Approximate values: calculated results with some random noise added.

For Pb in place of Ge or Si at the interface of Si0.75Ge0.25 on Si(110) (1.19×10¹⁴ per cm²) (remark: the alloy is an ordered stand-in), the approximate HSE06 energy of segregation from the silicon interior to the interface is 0.02 eV.
Entry for S for Si in the film (site 13, with 6 Ti and 1 Si as neighbours) at a contact of amorphous Ti0.50Si0.50 on Si, sample 8: approximate HSE06 + SOC E_seg relative to the bulk = about -2.6 eV.
For reference, the approximate r2SCAN migration barrier in all three dimensions for interstitial Ni diffusion in zinc-blende ZnS (net charge 0) is 0.38 eV.
In approximate HSE06, the metastable transition level ε(+1/+2) measured down from the CBM associated with the C_O–Sn_Ga pair in β-gallium sesquioxide (C2/m) is 2.95 eV.
